Machine-learning estimates for possibly hypothetical materials.

With ML-r2SCAN, we obtain for Os2Zr [Pnma] an orientation-averaged linear expansion coefficient α(300 K) of 6 ppm/°C.
With ML-r2SCAN, quasi-harmonic to first order, we obtain for Be9Sc2Mg2N8 [Pnma] a r2SCAN-calculated average linear thermal expansivity at T = 300 K of 8 ppm/°C.
Calculations on AuHgSnI7 [P-1] with ML-r2SCAN+rVV10, quasi-harmonic to first order yield a r2SCAN-calculated average linear thermal expansivity at T = 300 K of 28 ppm/°C.
Calculations on GaIn3Sb4 [P-43m] with ML-r2SCAN+rVV10 yield an orientation-averaged linear expansion coefficient α(300 K) of 6 ppm/°C.
With ML-r2SCAN, quasi-harmonic to first order, we obtain for Co4HfLa [F-43m] a r2SCAN-calculated average linear thermal expansivity at T = 300 K of 15 ppm/°C.
Calculations on RuCoN2 [I-42d] with ML-r2SCAN yield an orientation-averaged linear expansion coefficient α(300 K) of 3 ppm/°C.
With ML-r2SCAN, we obtain for Mg4Ge2P4Ru [P1] an orientation-averaged linear expansion coefficient α(300 K) of 10 ppm/°C.
With ML-r2SCAN, quasi-harmonic to first order, we obtain for Ru3Ir2Co2 [I4/mmm] a r2SCAN-calculated average linear thermal expansivity at T = 300 K of 8 ppm/°C.
Calculations on Ba2Zr2Ga6Sn2Ir3Rh3 [Pmm2] with ML-r2SCAN yield an orientation-averaged linear expansion coefficient α(300 K) of 10 ppm/°C.
Calculations on H18C20BrClO4 [P21] with ML-r2SCAN, quasi-harmonic to first order yield a r2SCAN-calculated average linear thermal expansivity at T = 300 K of 23 ppm/°C.
With ML-r2SCAN, we obtain for sillenite bismuth silicon oxide an orientation-averaged linear expansion coefficient α(300 K) of 16 ppm/°C.
Calculations on Cd25Be7Se29S3 [I-42m] with ML-r2SCAN, quasi-harmonic to first order yield a r2SCAN-calculated average linear thermal expansivity at T = 300 K of 6 ppm/°C.